Surrogate-model predictions

Pca21 HfO2(100) on R-3m BaTiF6(10-10)
functional: ML-predicted r²SCAN+rVV10
work of separation per unit area: 1.29 J/m2

Tm (0001) (P6₃/mmc) deposited on LaRu₂ (111) (Fd3̄m)
functional: ML-predicted r²SCAN+rVV10
work of separation per unit area: 2.89 J/m2

Al₃Sc (111)/Pt-terminated PtCoO₂ (0001) (delafossite type)
functional: ML-predicted r²SCAN+rVV10
remark: this method has passed no lab check, and failed one on pairs that react
interface separation energy: 5.89 J/m2

Pd (001)/Mo₂N (100) (anti-anatase type)
functional: ML-predicted r²SCAN+rVV10
remark: this method has passed no lab check, and failed one on pairs that react
interface separation energy: 3.72 J/m2